## Ca2Rh3P3 (space group Immm)
ML-DFT (r2SCAN) results
shear modulus of elasticity: 64 GPa

## Ba$_{11}$W$_{4}$O$_{23}$ (space group Pbcm)
ML-r2SCAN+U+rVV10 results
shear modulus of elasticity: 42.5 GPa